ML-HSE06 predicts that Bi on Te's site in Ag2AlGaTe4 [I-4] (remark: further charges may be stable) has an acceptor ionization energy (0/−) of 0.60 eV.